# Estimates from a network trained on simulations for materials that may not exist

When orthorhombic GdRu2Si (gadolinium ruthenium silicide) (Cmcm) is calculated with ML-r2SCAN, the predicted VBM–CBM gap is 0.00 eV.